Output of a DFT surrogate.

LiNpIn4Br6Cl6 (P1) | ML-r2SCAN+rVV10 | energy separation to the next conduction band of the same spin: 0.04 eV
Al1 Cr1 O4 Zn1 (Pnma, orthorhombic) | ML-r2SCAN+U | energy separation to the next conduction band of the same spin: 0.01 eV
Ca1 O4 Ru1 (P21/c, monoclinic) | ML-r2SCAN | energy separation to the next conduction band of the same spin: 0.01 eV
C6H13Cl2Fe2TaO11 (Cc, monoclinic) | ML-r2SCAN+U+rVV10 | energy separation to the next conduction band of the same spin: 0.01 eV
Cr1 Cs1 P2 Se7 (C2, monoclinic) | ML-r2SCAN+rVV10 | energy separation to the next conduction band of the same spin: 0.07 eV
Pa1 Rb5 Se11 U1 (P2/m, monoclinic) | ML-r2SCAN+rVV10 | energy separation to the next conduction band of the same spin: 0.02 eV
Eu2 F16 I3 Re1 Sr6 (P21, monoclinic) | ML-r2SCAN+rVV10 | energy separation to the next conduction band of the same spin: 0.06 eV
TiV2S4 (Fd-3m) | ML-r2SCAN+U | energy separation to the next conduction band of the same spin: 0.02 eV
Zn4NiO5 (P-1) | ML-r2SCAN+U | energy separation to the next conduction band of the same spin: 1.68 eV
Mo1 O7 Ta2 (C2, monoclinic) | ML-r2SCAN+U | energy separation to the next conduction band of the same spin: 0.51 eV
Ag1 Br17 Cs6 Ti1 V2 (Pcca, orthorhombic) | ML-r2SCAN+U+rVV10 | energy separation to the next conduction band of the same spin: 0.01 eV
Ba3 Co3 O14 P2 Te1 (P321, trigonal) | ML-r2SCAN+U | energy separation to the next conduction band of the same spin: 0.43 eV
K4LiBe3Os2O12 (C2/m) | ML-r2SCAN | energy separation to the next conduction band of the same spin: 0.06 eV
Ca1 Cu1 F6 Na1 (P-31c, trigonal) | ML-r2SCAN | energy separation to the next conduction band of the same spin: 0.00 eV
Ba2 Na3 S6 U1 (C2/m, monoclinic) | ML-r2SCAN+rVV10 | energy separation to the next conduction band of the same spin: 0.01 eV
Na2ThUPbS7 (P21) | ML-r2SCAN+rVV10 | energy separation to the next conduction band of the same spin: 0.01 eV
Co1 O6 Sc1 Sr3 (R-3c, rhombohedral) | ML-r2SCAN+U | energy separation to the next conduction band of the same spin: 0.01 eV
As2 Cr1 K1 Se7 (C2/c, monoclinic) | ML-r2SCAN+rVV10 | energy separation to the next conduction band of the same spin: 0.03 eV
Ag3 Cl5 Co2 I2 (I4/mmm, tetragonal) | ML-r2SCAN+U+rVV10 | energy separation to the next conduction band of the same spin: 0.02 eV
CsNp(TeO4)2 (P-1) | ML-r2SCAN | energy separation to the next conduction band of the same spin: 0.10 eV
Cr1 P2 Rb1 Se7 (C2, monoclinic) | ML-r2SCAN+rVV10 | energy separation to the next conduction band of the same spin: 0.06 eV
Cd2 Ce1 H7 (P41212, tetragonal) | ML-r2SCAN | energy separation to the next conduction band of the same spin: 0.02 eV
O6 Rb1 Rh1 Ru1 (P312, trigonal) | ML-r2SCAN | energy separation to the next conduction band of the same spin: 0.05 eV
Bi2 Cu1 F8 (P-1, triclinic) | ML-r2SCAN+rVV10 | energy separation to the next conduction band of the same spin: 2.68 eV
Cl6 Cr1 Cs2 In1 (Fm-3m, cubic) | ML-r2SCAN+U+rVV10 | energy separation to the next conduction band of the same spin: 0.03 eV
Cd1 Mn2 O14 W2 Yb2 (P-1, triclinic) | ML-r2SCAN | energy separation to the next conduction band of the same spin: 0.02 eV
Mn1 O6 Sr2 W1 (I4/m, tetragonal) | ML-r2SCAN+U | energy separation to the next conduction band of the same spin: 0.07 eV
Cu1 H6 Sm1 (R-3m, rhombohedral) | ML-r2SCAN | energy separation to the next conduction band of the same spin: 0.96 eV
Pu2Zr3SnO12 (P4mm) | ML-r2SCAN | energy separation to the next conduction band of the same spin: 0.02 eV
CoAl4La2O10 (P21/c) | ML-r2SCAN+U | energy separation to the next conduction band of the same spin: 0.01 eV
AmUSb4Mo2O16 (Imm2) | ML-r2SCAN+U | energy separation to the next conduction band of the same spin: 0.05 eV
KCuRuF6 (P1) | ML-r2SCAN+U | energy separation to the next conduction band of the same spin: 0.25 eV